Q: What does ML-r2SCAN+rVV10 with HSE06 band edges give for Pm-3m Ca3SnO(100) on F-43m CdS(110)?
A: The valence offset (film less substrate) is 2.78 eV.